Estimates, from a fitted model

For each compound: ML-estimated electron affinity [electronvolts]; ML-estimated Young modulus [GPa]
GeZr₂Se₃S₃, 5.00 53
GeO (Pnma, orthorhombic), 3.63 70
BaNi₂SnS₄, 3.62 66
CdH4C3OClN3, 2.96 19.4
GeH5CN2O3, 2.60 29.2
F, 4.35 8.9
LiF₀.₉₅Cl₀.₀₅, -1.58 106
Zn0.5Sn1.5N2, 4.19 172
Mn2NBr, 2.69 78
La₂Te₄Hg, 4.19 47.9
BaNa₃Sb₃Se₇, 3.43 34.1
Ba₃PbSe₄, 2.10 59
CH₆NSnF₃ (Pc, monoclinic), 2.49 19.5
Pb₀.₂₇Cd₀.₇₃I₂ (P6₃mc, hexagonal), 3.71 20.6
Sb2H18C6IN, 2.70 13.2
GeH₆CNCl₃, 2.88 13.1
Ba₀.₉₂Pb₀.₀₈S, 1.49 65
Na₂C₂Te₇, 3.56 17.4
Cs₀.₆Rb₀.₄Cl, 0.06 21.0
Al3Zn6Ag7Se12S2, 4.14 56
Zn₁.₁Sn₀.₉N₂, 4.34 183
In₀.₃₈₈Pd₀.₅₈₂S₂, 4.67 60
Al1.7In0.3O3, 2.98 266
Cs₃BF₆, -0.35 22.9